Values estimated by a neural network for possibly hypothetical materials (not first-principles results)

## ZrPd3Pt2 [P21/m]
ML-DFT (r2SCAN) results
predicted electronic band gap Eg with SOC included: 0.00 eV

## La4Pt2Sc3 [C2/m, #12]
ML-DFT (r2SCAN) results
absorptive part of the interband relative permittivity at 1.25 eV: 32.1

## PdNiAg2F6 [P-1, #2]
ML-r2SCAN+U shifted to the HSE06 gap results
zero-frequency electronic birefringence Δn(0): 0.093

## GeMo [P3m1]
ML-DFT (r2SCAN) results
vib. free energy (298 K): -7 meV per atom

## lithium tetrafluoronickelate(II) (Li2NiF4) [Cmmm, #65]
ML-r2SCAN+U shifted to the HSE06 gap results
RI at 589 nm (along c): 1.47

## AgCrCa2N [P4/mmm, #123]
ML-DFT (r2SCAN) results
absorptive part of the interband relative permittivity at 1.5 eV: 11.7

## In2ZnTe3S [P1, #1]
ML-r2SCAN+rVV10 results
bulk/shear modulus ratio: 1.91

## Rh3Sc2Y [P4/mmm, #123]
ML-DFT (r2SCAN) results
elastic constant C66: 49.0 GPa

## P-4m2 AlInP2(100) [zincblende (110)] on I-42m Ag2ZnSnS4(103)
ML-r2SCAN+rVV10 with HSE06 band edges results
CBO (film − the substrate): 0.89 eV

## SnAu2P [Pmmn, #59]
ML-DFT (r2SCAN) results
λ × ρ0: 12.9 ×10⁻¹⁶ Ω m²

## Zn3Ni2Ti2 [R-3m, #166]
ML-DFT (r2SCAN) results
Re(ε) at 633 nm: 2.6

## Pt2Gd3 [R-3, #148]
ML-DFT (r2SCAN) results
Q_LSP (−ε′/ε″) at 633 nm: 0.25

## Ga2Pt3Ir [P4/mmm, #123]
ML-DFT (r2SCAN) results
absorptive part of the interband relative permittivity at 0.5 eV: 55

## OsNa6O5 [I4mm, #107]
ML-DFT (r2SCAN) results
piezoelectric stress coefficient e33 maximized over crystal orientation: 0.29 C/m2

## Ag6Ga7Lu7CaF54 [R-3, #148]
ML-DFT (r2SCAN) results
hole effective mass in the ab plane: 27.6 mₑ

## CuZnAlZr2 [P4/mbm, #127]
ML-DFT (r2SCAN) results
Q_LSP (−ε′/ε″) at 633 nm: 0.06